Surrogate-model predictions

HfO2 (space group Pca21), single P atom replacing O with a single W atom replacing Hf as its nearest neighbour by estimated HSE06 => binding energy when E_F lies at mid-gap 1.86 eV
TiN, In_N bound to a nearest-neighbour N vacancy, rock-salt by ML-r2SCAN => diffusion barrier 3.58 eV
β-Ga2O3, Li_Ga-Re_Ga complex by ML-predicted HSE06 => binding energy of the complex formed via Li_Ga(-2) + Re_Ga(+1) → Li_Ga–Re_Ga(-1) 1.03 eV
α-Al2O3, Li on Al's site next to Li on Al's site by surrogate HSE06 (remark: shallow levels aren't counted) => +1/0 level relative to the VBM 0.6 eV
Hf0.5Zr0.5O2 in hafnia's polar orthorhombic form, with Hf and Zr in alternate (001) planes, first-neighbour pair formed by the Se-on-O substitution and the Ge_Zr substitutional defect by estimated HSE06 (remark: shallow levels aren't counted) => transition level above valence band (+8/+6) 0.38 eV
InGaZnO4 (space group P2/m), complex of Re substituting for In and a Sb atom occupying a Zn site, an ordered alloy by surrogate HSE06 (remark: shallow levels aren't counted) => +4/+3 charge-state transition energy above the VBM 1.59 eV
diamond (C), N_C-Re_C complex by surrogate HSE06 => binding energy of the complex formed via N_C(+1) + Re_C(+1) → N_C–Re_C(+2) 1.42 eV
wurtzite GaN (space group P63mc), first-neighbour pair formed by an empty Ga lattice site and substitutional S on the N site by surrogate HSE06 => complex binding energy, S_N(+1) + v_Ga(-3) → S_N–v_Ga(-2) 2.9 eV
4H-SiC, C in place of one Si atom paired with Te substituting for Si by surrogate HSE06 (remark: shallow levels aren't counted) => +2/+1 thermodynamic level (from VBM) 1.96 eV
β-Si3N4 (space group P63/m), Ga occupying one N site with a single Br atom replacing N as its nearest neighbour by ML-estimated HSE06 (remark: shallow levels aren't counted) => ε(+4/+3) referenced to the valence band edge 0.11 eV
zinc-blende GaSb, one F atom in place of a host Sb atom directly beside a single Cl atom replacing Sb by ML-estimated HSE06 => neutral-state association energy 1.08 eV
CuAu-type InGaAs2, complex of Be at a Ga site and Cu at a Ga site, an ordered alloy by estimated HSE06 (remark: shallow levels aren't counted) => ε(0/-1) above the valence band maximum 0.11 eV
monoclinic ZrO2, Zr monovacancy paired with an interstitial Cu atom at nearest-neighbour distance by ML-estimated HSE06 => binding energy (positive if they attract) (Fermi level at the conduction band's bottom) 1.62 eV
Y2O3 (space group Ia-3), Co in interstitial configuration, q = 0, bixbyite by surrogate HSE06 => rate-limiting migration barrier 0.93 eV
rhombohedral LaAlO3, nearest-neighbour configuration of Cr at an interstitial site and the Zn_Al substitutional defect by estimated HSE06 (remark: shallow levels aren't counted) => +3/+2 thermodynamic level (from VBM) 0.71 eV
hexagonal La2O3, Si replacing a La atom beside Sb in place of one La atom by ML-predicted HSE06 => binding energy of the neutral pair 0.65 eV
ZrSiO4 (space group I41/amd), O at an interstitial site next to one Li atom in an interstitial position by ML-predicted HSE06 => charge-neutral pair binding energy 3.47 eV
α-quartz SiO2, beryllium atom occupying a silicon site paired with strontium on the silicon site by ML-HSE06 => binding energy (positive if they attract) (Be_Si(0) + Sr_Si(0) → Be_Si–Sr_Si(0)) 3.61 eV
h-BN (space group P63/mmc), complex of a vacancy left by a missing B atom and the Li_i defect at nearest-neighbour separation by ML-predicted HSE06 => binding energy for E_F pinned at the valence band's top 1.15 eV
Si2N2O (space group Cmc21), first-neighbour pair formed by B at a site normally held by Si and substitutional Mn on the Si site by estimated HSE06 => neutral-state association energy 1.3 eV
InP (space group F-43m), Mo migration by the interstitial mechanism, zinc-blende, charge +1 by ML-r2SCAN => migration energy 1.03 eV
SiGe, ordered as zinc blende (the real alloy is random), O interstitial immediately neighbouring the Mn interstitial by ML-estimated HSE06 (remark: shallow levels aren't counted) => depth of the +2/+1 level below the CBM 0.99 eV
ZnO, +2 state of Pt atom at an interstitial site, wurtzite by ML-estimated HSE06 => migration barrier 1.32 eV
Si (space group Fd-3m), vacancy-mediated Se_Si (V_Si partner), q = -1, diamond-cubic by ML-HSE06 => long-range migration barrier 1.46 eV